Estimates from a network trained on simulations (not simulated directly).

| Formula | Symmetry | Case | Functional | Remark | Result |
|---|---|---|---|---|---|
| Sr<sub>7</sub>ZrB<sub>6</sub>O<sub>18</sub> | R-3 | Sr<sub>Zr</sub>, in the growth limit that most favours this defect | ML-r²SCAN with HSE06 band edges | further charges may be stable | formation energy with Fermi level in mid gap -0.46 eV |
| Sr10Ca3Mg2Sn5S20 | P2/m | - | ML-r²SCAN+rVV10 | - | hole mass 0.72 m_e |
| monolayer GaSe in contact with VS<sub>2</sub> | - | - | ML-r²SCAN+rVV10 with HSE06 band edges | this method failed a lab check | electron barrier 2.08 eV |
| NaGaAs | Pm | at 300 K | ML-r2SCAN | - | isotopically pure lattice thermal conductivity 2.68 W/(m K) |
| HgAg<sub>3</sub>K<sub>3</sub>Cs<sub>4</sub>Br<sub>12</sub> | P-1 | - | ML-r²SCAN+rVV10 | - | energy of formation -1.40 eV per atom |
| YRbSiS<sub>4</sub> | P2<sub>1</sub> | - | ML-r²SCANh | without LO-TO splitting | top optical phonon 574 cm⁻¹ |
| Ba-Mg-Ir compound BaMg<sub>2</sub>Ir<sub>2</sub> | I4/mmm | - | ML-r2SCAN | - | bulk modulus 73 GPa |
| interface between MgCu<sub>2</sub> and AlN(000-1) | - | - | ML-r²SCAN with HSE06 band edges | this method failed a lab check | electron barrier 2.35 eV |
| amorphous Mg58Fe34Zr8 oxide | - | - | ML-r2SCAN | a learned potential made the glass | static dielectric constant 13.3 |
| BL HfSe<sub>3</sub> | - | - | ML-r²SCAN+rVV10 | this method failed a lab check | work of separation 0.339 J/m² |
| CuZn2GaO4 | I-42m | - | ML-r²SCANh | - | electronic permittivity 4.66 |
| film of Ta<sub>3</sub>La on a-Al<sub>2</sub>O<sub>3</sub> | - | - | ML-r2SCAN | a learned potential made the glass | unrelaxed work of separation 2.34 J/m² |
| zirconium vanadium oxide ZrVO<sub>4</sub> | Cmmm | - | ML-HSE06 | - | predicted band gap 2.43 eV |
| Ta-Re-Au compound Ta<sub>7</sub>Re<sub>3</sub>Au | I4mm | - | ML-r2SCAN | - | bulk modulus 253 GPa |
| Mg2Tb8Ni7Sb8S2 | P4/mmm | - | ML-PBEsol | - | bulk modulus 92 GPa |
| Ba2ZnBi2 | Cccm | Bi migration by the interstitial mechanism, path: the easiest | ML-HSE06 on a learned potential's paths | - | migration barrier 0.42 eV |
| Ru2WO6 | P-421m | - | ML-r2SCAN | - | predicted band gap 0.00 eV |
| gallium molybdenum oxide GaMoO<sub>4</sub> | I4<sub>1</sub>md | - | ML-r²SCAN+U, with HSE06's ε∞ | - | static permittivity 29.6 |
| Zn<sub>0.5</sub>Cd<sub>0.5</sub>Se<sub>0.9375</sub>Te<sub>0.0625</sub>–In<sub>0.1875</sub>Al<sub>0.8125</sub>As<sub>0.4375</sub>Sb<sub>0.5625</sub> heterointerface on a (110) InP substrate | - | - | ML-HSE06+SOC | this method failed a lab check | electron barrier from the first layer into the second 0.73 eV |
| thorium oxide | P2<sub>1</sub>/c | Au<sub>i</sub> | an ML model of the study of a defect (r²SCAN, against HSE06's band edges) | further charges may be stable | defect's formation energy in mid-gap, under the growth that favours it 4.56 eV |
| TaCdLaSrO<sub>6</sub> | Pc | V<sub>O</sub> | ML-HSE06 | further charges may be stable | transition level above valence band (0/-1) 4.67 eV |
| Ga2TeBr3 | P1 | (012) surface | ML-r²SCAN+D4 | - | ionization potential 6.30 eV |
| titanium indium nitride Ti<sub>3</sub>InN | Pm-3m | (110) facet | ML-r2SCAN | - | surface energy 2.16 J/m² |
| tetragonal PrOBr(001) with a hexagonal Hf<sub>2</sub>S(0001) overlayer | - | - | ML-r²SCAN+rVV10 | this method failed a lab check | work of separation 0.79 J/m² |
| cadmium(II) hydroxide | P2<sub>1</sub>/c | (10-1) facet | ML-r2SCAN | - | ionization potential 5.89 eV |
| Rh-Ir-Zn compound Rh<sub>5</sub>Ir<sub>4</sub>Zn | P4/mmm | - | ML-r2SCAN | - | shear modulus 161 GPa |
| amorphous Ca61Zn39 | - | - | ML-r2SCAN | a learned potential made the glass | formation energy -0.06 eV/atom |
| K-Cu-Bi compound K<sub>2</sub>CuBi | Cmcm | (100) facet, from the bulk band edges | ML-r²SCAN+rVV10 | - | ionization potential 1.84 eV |
| SrPt2Al | R-3m | - | ML-r2SCAN | - | plasma frequency 5.00 eV |
| Co5Ga4Ge | P4/mmm | - | ML-r²SCAN, quasi-harmonic to first order | - | mean linear thermal expansion at 300 K by r2SCAN 13.3 10⁻⁶/K |
| monolayer BiOBr in contact with Pt(100) | - | - | ML-r²SCAN+rVV10 | - | unrelaxed work of separation 0.69 J/m² |
| trigonal SrMg<sub>2</sub>N<sub>2</sub>(0001) with a cubic SrSe(100) overlayer | - | - | ML-r²SCAN+rVV10 | this method failed a lab check | work of separation 0.56 J/m² |